Every entry in this file is a machine-learned estimate of what the listed functional would return, not a calculated or measured result. Some random noise has been added.

The relaxed separation work that estimated r²SCAN assigns to the interface between TiN(001) and caesium chloride-structured RuSi(110) containing a sheet density of 6.5e14 Al atoms per cm² (remark: not checked against measurements) is about 1.3 J/m^2.
Estimated relaxed interfacial work of separation for an interface holding an amount of S equivalent to 1.67 ML between Sb(0001) and MnP-structured NiSi(011) (remark: this method has passed no lab check, and failed one on pairs that react) (estimated r2SCAN+rVV10): 0.48 J/m^2.
The estimated r2SCAN+rVV10 result for the relaxed work of separation (cost per unit area of detaching the film, with the impurity on the more favourable face) of the Os(0001)/fluorite-structured PbF2(110) stack with 0.33 ML of O between the layers (remark: this method failed a lab check: a work of adhesion's change between two substrates) is about 0.6 J/m^2.
We report the estimated r²SCAN relaxed separation energy per unit area for Au(111)/BaO-terminated cubic perovskite-structured BaZrO3(001) with F at a dose of 4.5e14 cm^-2 between film and substrate (remark: not checked against measurements) as about 0.19 J/m^2.
